Machine-learning estimates, not calculations

When a hafnium divacancy (V_Hf–V_Hf) in m-hafnium oxide is calculated with estimated HSE, the binding energy E_b (V_Hf′′′′ + V_Hf′′′′ ⇌ (V_Hf-V_Hf)′′′′′′′′, positive if bound) is -1.76 eV.

When a K interstitial complexed with an Al-for-Sn substitution (K_i–Al_Sn) in cassiterite (tin dioxide) is calculated with ML-HSE, the binding energy E_b (Fermi level in the middle of the gap, positive if bound) is 0.74 eV.

When a Cr interstitial complexed with a Mn-for-Ge substitution (Cr_i–Mn_Ge) in α-quartz germanium dioxide [P3121] is calculated with estimated HSE (remark: shallow levels aren't counted), the (0/-) acceptor level above the valence band is 5.03 eV.

When B on Zr's site next to Ti on Zr's site in monoclinic ZrO2 [P21/c] is calculated with surrogate HSE, the binding energy E_b (B_Zr× + Ti_Zr× ⇌ (B_Zr-Ti_Zr)×, positive if bound) is 0.31 eV.